Learned estimates of DFT results for possibly hypothetical materials:

CaSb₂ (calcium diantimonide) [Pa-3], (210) surface by ML-r2SCAN+rVV10 => E_surf 0.55 J m-2
TiNbRu2 [Fm-3m], (221) surface by ML-DFT-PBEsol => E_vac − EF 4.03 eV
Ba4NdIr3O12 [P1] by ML-DFT-r2SCAN (remark: without LO-TO splitting) => top zone-centre optical mode 750 cm-1
thallium titanium oxide (Tl₅Ti₈O₁₈) [Pm] by ML-DFT-r2SCAN => shear modulus 28.9 GPa
copper rhenium chloride (CuReCl₄) [P6₃/mmc] by ML-r2SCAN+rVV10 => electron effective mass 3.1 m_0
rhombohedral CuInO₂(01-12) with a trigonal CaI₂(0001) overlayer by ML-r2SCAN+rVV10 (remark: this method failed a lab check) => interfacial work of separation 0.31 J m-2
calcium silver bismuth telluride (CaAgBiTe₃) [P2₁/m], hydrogen at an interstitial site, in the growth that favours it most by ML-r2SCAN+rVV10 with HSE06 band edges (remark: further charges may be stable) => formation energy for EF in the middle of the band gap 1.74 eV
B2 YAg(110) with a body-centered tetragonal In(001) overlayer by ML-r2SCAN+rVV10 (remark: this method failed a lab check) => interfacial work of separation 1.89 J m-2